Neither calculated nor measured, every value below is a machine-learned model's estimate of what the named method would find. Some random noise has been added.

Note that the ML-predicted HSE06 pairwise binding energy for Ca on the Al sublattice and a single W atom replacing Al in adjacent positions in the Al2O3 (C2/m) lattice (remark: all defects neutral) is about 1.72 eV.
[ML-predicted r2SCAN] The relaxed interfacial work of separation for a film of TiN(001) on baddeleyite-type HfO2(111) with 8.2e14 atoms/cm² of Zr at the interface (remark: not checked against measurements) is about 1.4 J/m².
Within ML-predicted HSE06, the neutral-interstitial binding energy for a monovacancy with three Bi substituted in its first shell in Si with an interstitial Pt atom attached comes to 1.49 eV.
The ML-predicted HSE06 data give the incremental interstitial binding energy for silicon containing the Pt interstitial attached to a single AlV defect (remark: all defects neutral) as 4.5 eV.
The ML-predicted r2SCAN+rVV10 prediction for the work of adhesion (energy per area to part the interface into relaxed surfaces, leaving the impurity where the energy is lower) of Nb(110)/Ru-ended caesium chloride-type RuSi(111) with an amount of F equivalent to 0.80 ML between film and substrate (remark: this method has passed no lab check, and failed one on pairs that react) is 0.8 J/m².
In the case of a defect pair in bulk hexagonal BN with Mn at an interstitial site next to Se at a site normally held by N (remark: all defects neutral), the binding energy from ML-predicted HSE06 is about 0.7 eV.
The ML-predicted HSE06 number for the interstitial trapping energy of the Sc_i defect added to the vacancy-dopant cluster Bi4V in silicon (remark: all defects neutral) is about 1.11 eV.
The ML-predicted HSE06 neutral complex binding energy for the P-on-Sb substitution as a nearest neighbour of the C interstitial in zinc-blende GaSb is 1.2 eV.
The table lists the ML-predicted HSE06 pair binding energy for B on the W sublattice and one Ag atom adsorbed on the sheet side by side in monolayer WSe2 (remark: all defects neutral) as 2.21 eV.
For the relaxed work of adhesion for Os(0001) on YF3(001) (β-YF3 structure) with 12.6 S atoms per square nanometre trapped beneath the film (remark: not checked against measurements), the ML-predicted r2SCAN value is about 0.1 J/m².
The film-substrate work of separation (including relaxation, with the impurity remaining on the surface where it is more stable) for sinoite-type Si2N2O(110) coated with Sc(0001), with an amount of O equivalent to 0.40 ML at the boundary (remark: this method failed its lab check), according to ML-predicted r2SCAN+rVV10, is about 2.6 J/m².
If you need the binding energy of the added interstitial for Pd at an interstitial site trapped by a vacant site bordered by one C in substitutional positions in silicon (remark: all defects neutral), ML-predicted HSE06 gives 4.4 eV.
[ML-predicted r2SCAN] The segregation energy (best interface site versus semiconductor bulk, negative values favour pile-up) for an extra Cl atom between lattice sites sitting between the BaSi6 film and the Si(001) surface (remark: an idealized interface) is -5.89 eV.
Method: ML-predicted HSE06; property: pair binding energy (neutral charge states, negative if unbound); structure: the Mo_Sn substitutional defect immediately neighbouring Ga on the Sn sublattice in SnO2 (P42/mnm); value: about 1.4 eV.
This section concerns Ba(110) deposited over Zr at an areal density of 2.8 nm^-2 on tungsten carbide-type MoC(10-10) (remark: this method has passed no lab check, and failed one on pairs that react), whose interfacial work of separation (both surfaces relaxed, impurity retained by the one that binds it more strongly) in ML-predicted r2SCAN+rVV10 is about 1.9 J/m2.
Within the ML-predicted HSE06 approximation, the pair binding energy for a complex of one Si atom in place of a host Ga atom and the Cu interstitial at nearest-neighbour separation in GaP (remark: all defects neutral) takes the value about 0.0 eV.
